Calculated results with some random noise added

{"compound": "In2O3", "space_group": "Ia-3", "system": "Zr migration by the interstitial mechanism, bixbyite, charge +4", "method": "approximate r²SCAN", "remark": "In r2SCAN a form with the displaced host atom further from the guest, or the host further rearranged, lies up to 0.8 eV below the lowest compact form; The lowest form's or the saddle's largest moves, in the smaller cell and then in HSE06, add up to over 0.8 Å, so HSE06's value is less sure", "Em (3D) [eV]": 1.61}